{"compound": "germanium(IV) oxide", "space_group": "P3121", "system": "C replacing Ge, Δμ at the growth limit of lowest defect ΔHf", "method": "ML-r²SCAN with HSE06 band edges", "remark": "further charges may be stable", "formation energy (EF = Eg/2) [eV]": 1.33}
{"compound": "UBa2Na3S6", "space_group": "C2/m", "system": "U interstitial, Δμ at the growth limit of lowest defect ΔHf", "method": "ML-r²SCAN+rVV10 with HSE06 band edges", "remark": "further charges may be stable", "formation energy (EF = Eg/2) [eV]": 1.78}
{"compound": "kesterite-type copper zinc tin sulphide", "system": "vanadium replacing Sn, Δμ at the growth limit of lowest defect ΔHf", "method": "ML-r²SCAN with HSE06 band edges", "remark": "further charges may be stable", "formation energy (EF = Eg/2) [eV]": 1.03}
{"compound": "In4SeS5", "space_group": "Pmmn", "system": "In-on-S antisite defect, Δμ at the growth limit of lowest defect ΔHf", "method": "ML-r²SCAN+rVV10 with HSE06 band edges", "remark": "further charges may be stable", "formation energy (EF = Eg/2) [eV]": -0.17}
{"compound": "Ga8BiAs7", "space_group": "F-43m", "system": "interstitial Li", "method": "an ML model of the study of a defect (r²SCAN, against HSE06's band edges)", "remark": "further charges may be stable", "defect formation energy for a midgap Fermi level, minimized over the allowed atomic chemical potentials [eV]": 0.33}
{"compound": "TaMgLaSrO6", "space_group": "Pc", "system": "Ti replacing Ta, Δμ at the growth limit of lowest defect ΔHf", "method": "ML-r²SCAN with HSE06 band edges", "remark": "further charges may be stable", "formation energy (EF = Eg/2) [eV]": -0.40}
{"compound": "CdCsSb", "space_group": "P63/mmc", "system": "Cs-on-Sb antisite defect, Δμ at the growth limit of lowest defect ΔHf", "method": "ML-r²SCAN+rVV10 with HSE06 band edges", "remark": "further charges may be stable", "formation energy (EF = Eg/2) [eV]": 2.30}
{"compound": "Au2Sr4BaO8", "space_group": "I4/mmm", "system": "Nd replacing Sr, Δμ at the growth limit of lowest defect ΔHf", "method": "ML-r²SCAN with HSE06 band edges", "remark": "further charges may be stable", "formation energy (EF = Eg/2) [eV]": 0.68}
{"compound": "AlLi3Te3", "space_group": "Cmc21", "system": "F replacing Te", "method": "an ML model of the study of a defect (r²SCAN+rVV10, against HSE06's band edges)", "remark": "further charges may be stable", "defect formation energy for a midgap Fermi level, minimized over the allowed atomic chemical potentials [eV]": 1.76}
{"compound": "strontium hafnium sulfide", "space_group": "Pnma", "system": "Li replacing Sr, Δμ at the growth limit of lowest defect ΔHf", "method": "ML-r²SCAN with HSE06 band edges", "remark": "further charges may be stable", "formation energy (EF = Eg/2) [eV]": 0.78}
{"compound": "BaBi2Se4", "space_group": "Fddd", "system": "interstitial Se, in the growth that favours it most", "method": "ML-r²SCAN+rVV10 with HSE06 band edges", "remark": "further charges may be stable", "formation energy (EF = Eg/2) [eV]": 0.79}
{"compound": "ZnCu2SiSe2S2", "space_group": "C2", "system": "Co replacing Cu", "method": "an ML model of the study of a defect (r²SCAN, against HSE06's band edges)", "remark": "further charges may be stable", "defect formation energy for a midgap Fermi level, minimized over the allowed atomic chemical potentials [eV]": 0.86}